Si–B–Al–O glass (28.8 at.% Si, 4.1 at.% B, 1.4 at.% Al and 65.8 at.% O) | ML-r²SCAN+rVV10 (remark: a learned potential made the glass) | material density 2.18 g/cm^3